Machine-learning estimates, not calculations

Calculations on TaSb2 (001) deposited on Nb4AlC3 (0001) with ML-predicted r²SCAN+rVV10 yield a separation work of 3.8 J m⁻².
Calculations on cubic TaN (100) deposited on MoC (10-10) with ML-predicted r²SCAN+rVV10 yield a separation work of 4.6 J m⁻².